Estimated by a model fitted to DFT

* alpha-quartz SiO₂, Te substituting for O paired with an interstitial vanadium atom: ML-predicted DFT-HSE06 (remark: shallow levels aren't counted) (0/+) defect level above the top of the valence band 5.39 eV
* polar orthorhombic HfO2, C on O's site next to Nb on Hf's site: ML-predicted HSE06 (remark: shallow levels aren't counted) position of the +3/-1 level above the VBM 2.83 eV
* Hf0.5Zr0.5O2 in hafnia's polar orthorhombic form, with Hf and Zr in alternate (001) planes, interstitial F directly beside a single Mg atom replacing Zr: ML-HSE06 (remark: shallow levels aren't counted) ε(-1/-3) − E_V 1.81 eV
* monoclinic ZrO2 [P21/c], interstitial Na as a nearest neighbour of one B atom in place of a host Zr atom: estimated HSE06 (remark: shallow levels aren't counted) transition level above valence band (0/-1) 4.83 eV
* 4H-SiC, nearest-neighbour pair of the Mn interstitial and substitutional Ge on the C site: surrogate HSE06 (remark: shallow levels aren't counted) transition level above valence band (+3/+2) 0.31 eV
* sapphire (Al2O3), complex of Be substituting for Al and a Na atom at an interstitial site: ML-predicted HSE06 (remark: shallow levels aren't counted) transition level above valence band (+1/0) 0.77 eV
* wurtzite GaN, Co interstitial in the first coordination shell of substitutional Sc on the Ga site: ML-HSE06 (remark: shallow levels aren't counted) transition level above valence band (+3/+2) 0.1 eV
* hafnon (HfSiO4), Be_Si-V_Si pair: ML-HSE06 (remark: shallow levels aren't counted) +2/+1 charge-state transition energy above the VBM 0.06 eV
* silicon, Pd on the Si site next to a Cu interstitial: estimated HSE06 (remark: shallow levels aren't counted) 0/-1 thermodynamic level (from VBM) 0.85 eV
* wurtzite AlN [P63mc], nearest-neighbor pair of an extra, interstitial N atom and substitutional Ta on the Al sublattice: estimated HSE06 (remark: shallow levels aren't counted) thermodynamic +1/-1 level above the valence band 3.88 eV
* zinc-blende GaAs, Zr-on-Ga substitution directly beside Si at a site normally held by Ga: ML-predicted HSE06 (remark: shallow levels aren't counted) energy of the +2/0 transition above the valence band top 1.33 eV